Machine-learning estimates, not calculations

bixbyite Sc2O3, B in place of one Sc atom paired with the O vacancy
functional: ML-estimated HSE06
binding energy of the -1 complex: 0.87 eV

silicon, Mn_i defect next to a single O atom replacing Si
functional: ML-predicted HSE06
binding energy for E_F pinned at the conduction band's bottom: 2.14 eV

beta-Ga2O3 (space group C2/m), Sc on Ga's site next to interstitial vanadium (V, which isn't a vacancy)
functional: ML-predicted HSE06
binding energy of the complex (positive means attraction) for Fermi level at the host's own trapped hole's level: 0.04 eV

baddeleyite (ZrO2), single Mn interstitial with one Sn atom in place of a host Zr atom as its nearest neighbour
functional: ML-HSE06
remark: shallow levels aren't counted
ε(0/-1) − E_V: 4.13 eV

2H-MoS2, Cl on S's site next to interstitial Li
functional: ML-HSE06
remark: shallow levels aren't counted
ε(+2/+1) above the valence band maximum: 0.54 eV

crystalline InGaZnO4, with Ga and Zn ordered in rows, complex of I on the O site and a W atom occupying an In site
functional: surrogate HSE06
binding energy (positive if they attract) (I_O(+1) + W_In(+1) + e⁻ → I_O–W_In(+1)): -0.1 eV

baddeleyite-type HfO2, first-neighbour pair formed by the Ag_Hf substitutional defect and a single P atom replacing O
functional: surrogate HSE06
binding energy (positive if they attract) (between neutral defects): 6.45 eV

α-quartz SiO2, Se on O's site next to interstitial H
functional: ML-estimated HSE06
binding energy of the neutral pair: 0.26 eV

θ-Al2O3, nearest-neighbor pair of a N_i interstitial and Zn at an Al site
functional: estimated HSE06
binding energy (positive if they attract) (Zn_Al(-1) + N_i(+1) → Zn_Al–N_i(0)): 0.96 eV

hexagonal GaN, 1NN complex of C on the Ga sublattice with interstitial Na
functional: ML-predicted HSE06
charge-neutral pair binding energy: 0.99 eV

β-Si3N4, substitutional Ti on the Si site directly beside the Zr-on-Si substitution
functional: ML-estimated HSE06
binding energy (attraction positive) for Ti_Si(-1) + Zr_Si(-1) → Ti_Si–Zr_Si(-2): -0.01 eV

zinc-blende GaAs, single N interstitial next to one Ca atom in place of a host Ga atom
functional: surrogate HSE06
association energy for Ca_Ga(-1) + N_i(+1) → Ca_Ga–N_i(0): 0.76 eV

anatase TiO2 (space group I41/amd), F_O substitutional defect with Te substituting for O as its nearest neighbour
functional: surrogate HSE06
binding energy (positive if they attract) (F_O(+1) + Te_O(+6) → F_O–Te_O(+7)): -0.31 eV

4H-SiC (space group P63mc), Zn on the Si sublattice directly beside F substituting for Si
functional: ML-HSE06
binding energy associated with F_Si(+2) + Zn_Si(-1) → F_Si–Zn_Si(+1): 2.44 eV

bulk 2H-WSe2, first-neighbour pair formed by a single Mn interstitial and interstitial Mn
functional: ML-estimated HSE06
complex binding energy, Mn_i(+2) + Mn_i(+2) → Mn_i–Mn_i(+4): -1 eV

diamond (C), nearest-neighbour configuration of one Ge atom in place of a host C atom and Pt at a site normally held by C
functional: estimated HSE06
remark: shallow levels aren't counted
+1/0 level relative to the VBM: 1.54 eV

Co, Ni on the Co site paired with a Co vacancy, hcp
functional: ML-r2SCAN
migration barrier: 0.82 eV

wurtzite ZnO, Mn_Zn-H_i complex
functional: surrogate HSE06
remark: shallow levels aren't counted
+2/+1 transition level relative to the CBM (downward): 2.17 eV

rutile SnO2 (space group P42/mnm), Cl_O-Be_i complex
functional: surrogate HSE06
binding energy (positive if they attract) (Fermi level at the conduction band's bottom): -0.41 eV

LiTaO3 (space group R3c), interstitial boron diffusion, rhombohedral, charge +1
functional: ML-estimated r2SCAN
migration barrier: 1.09 eV

wurtzite AlN, nearest-neighbour configuration of Al occupying one N site and Y occupying one Al site
functional: ML-estimated HSE06
remark: shallow levels aren't counted
charge transition level (0/-1) below the conduction band minimum: 1.48 eV

orthorhombic Si2N2O, single Mg atom replacing Si directly beside the Sc_Si substitutional defect
functional: ML-estimated HSE06
remark: shallow levels aren't counted
transition level above valence band (0/-1): 1.38 eV

InP (space group F-43m), +2 state of Mo interstitial, zinc-blende
functional: ML-predicted r2SCAN
hopping barrier for long-range diffusion: 1.25 eV

zinc-blende SiGe, Pd on Si's site next to Pt on Si's site, an ordered alloy
functional: ML-predicted HSE06
remark: shallow levels aren't counted
depth of the -1/-2 level below the CBM: 0.34 eV

zinc-blende BAs, calcium in place of one boron atom paired with a nickel atom at an interstitial site
functional: ML-predicted HSE06
remark: shallow levels aren't counted
+1/0 thermodynamic level (from VBM): 0.33 eV

germanium, sulfur at a germanium site paired with a manganese interstitial
functional: ML-HSE06
remark: shallow levels aren't counted
ε(+1/0) − E_V: 0.72 eV

wurtzite BeO, vacancy of Be next to interstitial N
functional: ML-predicted HSE06
remark: shallow levels aren't counted
ε(-1/-2) referenced to the valence band edge: 5.42 eV

zinc-blende GaSb (space group F-43m), zinc substituting for gallium paired with interstitial manganese
functional: ML-predicted HSE06
binding energy (positive if they attract) (Fermi level at the conduction band's bottom): 0.18 eV

C-type Y2O3, one Ni atom in an interstitial position and the Al_Y substitutional defect on neighbouring sites
functional: ML-predicted HSE06
binding energy (positive if they attract) (Al_Y(-1) + Ni_i(-1) → Al_Y–Ni_i(-2)): 0.81 eV